Estimated by a model fitted to DFT

Formula & Case & Functional & Remark & E(+3/+2) − E_VBM [eV] \\
\hline
m-HfO2 & Mo on Hf's site next to Nb on Hf's site & ML-predicted HSE06 & shallow levels aren't counted & 2.43 \\